1. C₂₀H₃₀MnN₁₆O₄S₂ [P1̄, triclinic]: ML-r2SCAN+rVV10 energy of the next same-spin conduction band above the lowest conduction band 0.15 eV
2. CaCu₂(P₂O₇)₂ [P1̄, triclinic]: ML-r²SCAN energy of the next same-spin conduction band above the lowest conduction band 0.04 eV